{"compound": "a-In0.62Sn0.25Sr0.13O1.56", "method": "ML-r2SCAN+rVV10", "remark": "a learned potential made the glass", "E-modulus [GPa]": 101}
{"compound": "amorphous Si94Zr4Ti2 oxide", "method": "ML-r2SCAN+rVV10", "remark": "a learned potential made the glass", "E-modulus [GPa]": 66}